Within ML-r²SCAN+rVV10 with HSE06 band edges, interstitial Al in NiAl2S4 (P-3m1) (in the growth that favours it most) (remark: further charges may be stable) is found to have an energy of defect formation with the Fermi level at the gap centre of 2.5 eV.

Within ML-r²SCAN, a (110) slab of Ba3Mg2CdZn3Sb6 (No. 8) is found to have a surface energy γ of 0.5 J/m².